Approximate values: calculated results with some random noise added.

The predicted maximum saddle-point energy of jumps in which the solute moves for migration of the Si_Cd–Va_Cd pair in cubic cadmium telluride (CdTe) (F-43m, No. 216, zinc-blende, net charge 0), using approximate DFT (r2SCAN), is about 2.53 eV.
The value we adopt for the approximate DFT (r2SCAN) maximum saddle-point energy of jumps in which the solute moves of migration of the Y_Ti–Va_Ti pair in tetragonal titanium dioxide (TiO2) (I41/amd, No. 141, anatase, net charge -5) (remark: The guest and the vacancy have formal charges of one sign, so they may repel, and be kept together only by the definition) is about 1.78 eV.
For a system consisting of migration of the In_W–Va_W pair in cubic tungsten (W) (Im-3m, No. 229, bcc), the approximate DFT (r2SCAN) maximum saddle-point energy of jumps in which the solute moves is 0.31 eV.
[approximate DFT (r2SCAN)] The maximum saddle-point energy of jumps in which the solute moves for migration of the Mg_Zn–Va_Zn pair in cubic zinc sulfide (ZnS) (F-43m, No. 216, zinc-blende, doubly negative) is 0.66 eV.
The short answer is that the approximate hybrid DFT (HSE06) maximum saddle-point energy of jumps in which the solute moves for migration of the Ge_Si–Va_Si pair in cubic silicon (Si) (Fd-3m, No. 227, diamond-cubic, net charge 0) is 0.50 eV.
[approximate hybrid DFT (HSE06)] The maximum saddle-point energy of jumps in which the solute moves for migration of the C_O–Va_O pair in rhombohedral alumina (Al2O3) (R-3c, No. 167, corundum, net charge 0) is 2.80 eV.
Checked the approximate DFT (r2SCAN) maximum saddle-point energy of jumps in which the solute moves for migration of the S_O–Va_O pair in trigonal germanium dioxide (GeO2) (P3121, No. 152, α-quartz, doubly positive) and got about 1.82 eV.
For migration of the Ti_Ta–Va_Ta pair in hexagonal tantalum nitride (TaN) (P-6m2, No. 187, WC-type), the approximate DFT (r2SCAN) maximum saddle-point energy of jumps in which the solute moves is 2.75 eV.
Here the maximum saddle-point energy of jumps in which the solute moves for Ga migration by the vacancy mechanism in MgO (Fm-3m, rock-salt, on Mg's site, paired with a vacancy of Mg, charge -1) is given by approximate DFT (r2SCAN) as about 1.33 eV.
With approximate DFT (r2SCAN), the maximum saddle-point energy of jumps in which the solute moves for migration of the Co_W–Va_W pair in cubic tungsten (W) (Im-3m, No. 229, bcc) is about 1.13 eV.
